This document contains no calculations or measurements, only machine-learned estimates of what each named method would give. Some random noise has been added.

Density functional theory with surrogate HSE06 puts the association energy (neutral pair from neutral constituents, energy cost of separating the pair) for Sc on Be's site next to Si on O's site in wurtzite BeO (P63mc) at 4.0 eV.
With surrogate r²SCAN, the work of adhesion (energy per area to part the interface into relaxed surfaces, leaving the impurity where the energy is lower) for Re(0001) on Hf-terminated SrHfO$_{3}$(010) (orthorhombic perovskite structure) with 9.0e14 C atoms per square centimetre between them (remark: not checked against measurements) is 1.00 J/m².
For interstitial Pd next to interstitial S in diamond cubic Si (Fd-3m), the binding energy (positive if they attract) (between neutral defects) at the surrogate HSE06 level of theory is 0.8 eV.
The surrogate HSE06 data give the trapping energy (energy released when the neutral cluster binds one more neutral interstitial) for interstitial Nb trapped by a vacancy decorated with three B on adjacent substitutional sites in α-germanium as 5.1 eV.
For the stepwise interstitial binding energy for a single B interstitial bound to a single NV defect in diamond cubic silicon (remark: all defects neutral), the surrogate HSE06 value is 6.05 eV.
In the case of the Va$_{O}$–Ni$_{Ce}$ center in ceria (cerium dioxide) (Fm-3m, No. 225), the binding energy (positive if bound) for neutral pair from neutral constituents from surrogate HSE06 is 0.7 eV.
System: C on As's site next to interstitial Mn in zinc-blende AlAs (F-43m); functional: surrogate HSE06; complex binding energy (> 0 is attractive) for neutral pair from neutral constituents: about 1.62 eV.
Here the binding energy (positive = bound) for neutral pair from neutral constituents for a vacancy of Se next to Mg on Zn's site in zinc-blende ZnSe (F-43m) is given by surrogate HSE06 as 0.81 eV.
